Estimates for ideal, clean interfaces

compound & method & remark & work of separation [J/m^2] \\
\hline
Ta(110) on ZnF2(110) (rutile structure) & ML-estimated r²SCAN+rVV10 & this method failed a lab check: a work of adhesion's change between two substrates & 1.44 \\